# Properties predicted by machine learning for possibly hypothetical materials (not calculations)

a-Cu₀.₂₄Co₀.₁₅Zr₀.₁₄B₀.₄₇ by ML-r²SCAN (remark: a learned potential made the glass) -> density 6.93 g/cm³